Machine-learning estimates, not calculations

{"formula": "cubic C", "sg": "No. 227", "case": "Sn_C-Fe_C associate", "xc": "ML-HSE06 hybrid DFT", "remark": "shallow levels aren't counted", "(2+/1+) defect level above the top of the valence band [eV]": 0.54}
{"formula": "rutile (TiO₂)", "case": "S_O-Mo_Ti associate", "xc": "surrogate HSE06 hybrid DFT", "binding energy for Mo_Ti[2+] + S_O[2+] -> (Mo_Ti-S_O)[4+] (positive if bound) [eV]": -0.14}
{"formula": "alpha-quartz SiO2", "sg": "P3221", "case": "interstitial Cu next to interstitial O", "xc": "surrogate HSE06 hybrid DFT", "binding energy for Cuᵢ[1+] + Oᵢ[0] -> (Cuᵢ-Oᵢ)[1+] (positive if bound) [eV]": 1.15}
{"formula": "sinoite (Si₂N₂O)", "case": "Naᵢ-N_O associate", "xc": "ML-HSE06 hybrid DFT", "binding energy for neutral pair from neutral constituents (positive if bound) [eV]": 4.88}